ML estimates for materials that may not exist (not simulated directly).

an ML model of a dielectric-dependent hybrid + SOC run on CaxPb1−xTiO3 (x = 0.5)/CaZrxTi1−xO3 (x = 0.25) heterojunction on PbTiO3(001) (remark: this method failed a lab check) finished: Ev(first layer) - Ev(second layer) = 1.43 eV
ML-r2SCAN+rVV10 run on amorphous Ge31Sc21Se48 (remark: a learned potential made the glass) finished: E-modulus = 41.2 GPa